Within ML-r2SCAN with HSE06's shift, amorphous Hf49Zr21La19Mg11 oxynitride with 40% N (remark: a learned potential made the glass; this method failed a lab check) is found to have an estimated Tauc gap of 3.35 eV.

Within ML-r2SCAN+rVV10, OsTaTe4 in #31 is found to have a plasma frequency of 1.76 eV.

glassy P28Ge23Te24Se25 was studied in ML-r2SCAN+rVV10 (remark: a learned potential made the glass), where its Young's modulus equals 23.4 GPa.

The (10-12) surface of In2Fe3Si in #164 was studied in ML-r2SCAN, where its adsorption energy of CH3 by r2SCAN equals 0.59 eV.